Crystal; Theory; Remark; Estimated Tauc gap [eV]
gallium-tin-antimony-tellurium glass (21 at.% Ga, 16 at.% Sn, 7 at.% Sb and 56 at.% Te); ML-r2SCAN with HSE06's shift; "a learned potential made the glass; this method failed a lab check"; 0.66
amorphous P36B25Si23Al16 oxide; ML-r2SCAN with HSE06's shift; "a learned potential made the glass; this method failed a lab check"; 7.63
amorphous Ga24Ge7Se69; ML-r2SCAN with HSE06's shift; "a learned potential made the glass; this method failed a lab check"; 1.50
Ga/Zr-doped SnO2 glass (14 cation % Ga and 3 cation % Zr); ML-r2SCAN with HSE06's shift; "a learned potential made the glass; this method failed a lab check"; 2.35
Ca26.7Ga23.6O24.8N24.8 glass; ML-r2SCAN with HSE06's shift; "a learned potential made the glass; this method failed a lab check"; 2.89
amorphous Al54La26Zr20 oxide; ML-r2SCAN with HSE06's shift; "a learned potential made the glass; this method failed a lab check"; 5.64
Bi-doped GeO2 glass (3 cation % Bi); ML-r2SCAN with HSE06's shift; "a learned potential made the glass; this method failed a lab check"; 4.87
Al27.6Hf16.2O21.4N34.9 glass; ML-r2SCAN with HSE06's shift; "a learned potential made the glass; this method failed a lab check"; 3.66
Al36.3La5.9O46.8N11 glass; ML-r2SCAN with HSE06's shift; "a learned potential made the glass; this method failed a lab check"; 5.07
P-Y-O glass (cation ratio P:Y = 72:28); ML-r2SCAN with HSE06's shift; "a learned potential made the glass; this method failed a lab check"; 7.17
La-Te-Hf-O glass (cation ratio La:Te:Hf = 63:19:18); ML-r2SCAN with HSE06's shift; "a learned potential made the glass; this method failed a lab check"; 4.05
(Al0.58La0.42)2O3 glass; ML-r2SCAN with HSE06's shift; "a learned potential made the glass; this method failed a lab check"; 5.80
(Hf0.78Ge0.22)O2 glass; ML-r2SCAN with HSE06's shift; "a learned potential made the glass; this method failed a lab check"; 5.30
amorphous Sr45Zr32Ti23 oxide; ML-r2SCAN with HSE06's shift; "a learned potential made the glass; this method failed a lab check"; 4.76
Ta-doped Al2O3 glass (20 cation % Ta); ML-r2SCAN with HSE06's shift; "a learned potential made the glass; this method failed a lab check"; 5.09
Si-Bi-O glass (cation ratio Si:Bi = 73:27); ML-r2SCAN with HSE06's shift; "a learned potential made the glass; this method failed a lab check"; 4.64
Al38Hf6.2O29.1N26.8 glass; ML-r2SCAN with HSE06's shift; "a learned potential made the glass; this method failed a lab check"; 4.16
Hf29.3Si7.8O40.3N22.6 glass; ML-r2SCAN with HSE06's shift; "a learned potential made the glass; this method failed a lab check"; 3.76
Al26.2Ba19.9Si2.4O26.2N25.2 glass; ML-r2SCAN with HSE06's shift; "a learned potential made the glass; this method failed a lab check"; 3.16
amorphous Si76Y20Sr4 oxide; ML-r2SCAN with HSE06's shift; "a learned potential made the glass; this method failed a lab check"; 6.62
silicon-selenium glass (53 at.% Si and 47 at.% Se); ML-r2SCAN with HSE06's shift; "a learned potential made the glass; this method failed a lab check"; 1.91
germanium-tellurium-selenium-sulfur glass (24 at.% Ge, 18 at.% Te, 33 at.% Se and 25 at.% S); ML-r2SCAN with HSE06's shift; "a learned potential made the glass; this method failed a lab check"; 1.39
amorphous Hf46Al27Zr18La9 oxide; ML-r2SCAN with HSE06's shift; "a learned potential made the glass; this method failed a lab check"; 5.47
Bi41.2Ta1.3O42.6N15 glass; ML-r2SCAN with HSE06's shift; "a learned potential made the glass; this method failed a lab check"; 2.37
Hf-Ta-B-O glass (cation ratio Hf:Ta:B = 68:17:15); ML-r2SCAN with HSE06's shift; "a learned potential made the glass; this method failed a lab check"; 5.05
Hf-Ta-Si-Ti-O glass (cation ratio Hf:Ta:Si:Ti = 73:11:11:5); ML-r2SCAN with HSE06's shift; "a learned potential made the glass; this method failed a lab check"; 4.66
Ti-Al-O glass (cation ratio Ti:Al = 72:28); ML-r2SCAN with HSE06's shift; "a learned potential made the glass; this method failed a lab check"; 4.08
amorphous Ag26In33Se41; ML-r2SCAN with HSE06's shift; "a learned potential made the glass; this method failed a lab check"; 0.78
Si30.6Te7.2O35.5N26.7 glass; ML-r2SCAN with HSE06's shift; "a learned potential made the glass; this method failed a lab check"; 3.58
Hf-Al-Si-O glass (cation ratio Hf:Al:Si = 50:33:17); ML-r2SCAN with HSE06's shift; "a learned potential made the glass; this method failed a lab check"; 5.81
Ga-La-Zr-O glass (cation ratio Ga:La:Zr = 67:22:11); ML-r2SCAN with HSE06's shift; "a learned potential made the glass; this method failed a lab check"; 4.46
glassy La0.86Al0.1Hf0.04OxNy (N/(N+O) = 0.05); ML-r2SCAN with HSE06's shift; "a learned potential made the glass; this method failed a lab check"; 3.87